A fitted model's guesses for known or invented materials.

We ran ML-r2SCAN+rVV10 on a N12H10(011) slab (P2_1/c) and found that its surface energy is 0.22 J m-2. When a Li3AgSn(12-32) slab (R3m) is calculated with ML-r2SCAN+rVV10, the surface energy is 0.82 J m-2. When a Ca2Ag2SiO5(11-1) slab (C2) is calculated with ML-r2SCAN, the surface energy is 0.77 J m-2. When a Sr3Pt4Si4(001) slab (Immm) is calculated with ML-r2SCAN, the surface energy is 1.04 J m-2. When the (10-10) surface of MgAl6Sn6 (P6/mmm) is calculated with ML-r2SCAN, the surface energy is 0.52 J m-2. We ran ML-r2SCAN on a HfCo4Ir(112) slab (I4/mmm) and found that its surface energy is 2.47 J m-2. We ran ML-r2SCAN+U on a PtTiO4(110) slab (I4_1md) and found that its surface energy is 1.44 J m-2. When a Se3Br7(20-1) slab (P2_1/c) is calculated with ML-r2SCAN, the surface energy is 0.08 J m-2. When a Rb2BeCd2Si2H10(31-1) slab (C2/c) is calculated with ML-r2SCAN, the surface energy is 0.18 J m-2. When a KEuPO4(210) slab (Pnma) is calculated with ML-r2SCAN, the surface energy is 0.53 J m-2. When an YMo7(113) slab (P4/mmm) is calculated with ML-r2SCAN, the surface energy is 2.42 J m-2. When a Zr3Hf2Si3(11-21) slab (P6_3/mcm) is calculated with ML-r2SCAN, the surface energy is 2.05 J m-2.